# Values estimated by a neural network for real and hypothetical materials

ML-r²SCAN+rVV10 with HSE06 band edges run on Sb4(P2Se6)3 (P21/c), N on Se's site, in the growth that favours it most (remark: further charges may be stable) finished: E_form (E_F at midgap) = 1.76 eV
ML-r²SCAN with HSE06 band edges run on stannite-type copper zinc tin sulfide, niobium-on-tin substitution, defect formation energy minimized over growth conditions (remark: further charges may be stable) finished: E_form (E_F at midgap) = 1.30 eV
an ML model of the study of a defect (r²SCAN, against HSE06's band edges) run on K2ZnTe2 (Ibam), Al on Zn's site (remark: further charges may be stable) finished: defect formation energy at mid-gap under the most favorable growth conditions = 0.17 eV
ML-r²SCAN with HSE06 band edges run on ZnF2 (P42/mnm), interstitial Ag, in the growth that favours it most (remark: further charges may be stable) finished: E_form (E_F at midgap) = 2.25 eV
ML-r²SCAN with HSE06 band edges run on Li3GeS2 (P-3m1), Ge vacancy, in the growth that favours it most (remark: further charges may be stable) finished: E_form (E_F at midgap) = 0.83 eV
ML-r²SCAN with HSE06 band edges run on ordered AlSb₀.₈₇₅P₀.₁₂₅ (F4̄3m), phosphorus antisite on the aluminum site, defect formation energy minimized over growth conditions (remark: further charges may be stable) finished: E_form (E_F at midgap) = 2.44 eV
ML-r²SCAN+rVV10 with HSE06 band edges run on AlCdSbS (R3m), antimony antisite on the sulfur site, defect formation energy minimized over growth conditions (remark: further charges may be stable) finished: E_form (E_F at midgap) = 0.46 eV
an ML model of the study of a defect (r²SCAN+rVV10, against HSE06's band edges) run on Cd3Se2S (Cc), interstitial H (remark: further charges may be stable) finished: defect formation energy at mid-gap under the most favorable growth conditions = 1.28 eV